Estimated by a model fitted to DFT

When Pm-3n Nb3Sn(100) on Fm-3m LaBi(100) is calculated with surrogate r2SCAN+rVV10, the W_sep is 1.72 J/m2.
When Sr(111) on NiSi2(110) (fluorite structure) is calculated with surrogate r2SCAN+rVV10 (remark: this method has passed no lab check, and failed one on pairs that react), the W_sep is 2.07 J/m2.
When the PtCoO2 (0001)/Ti (10-11) interface is calculated with surrogate r2SCAN+rVV10, the W_sep is 7.98 J/m2.
When I4/mmm TaNi2(001) on I4/mmm HfH2(101) is calculated with surrogate r2SCAN+rVV10, the W_sep is 3.33 J/m2.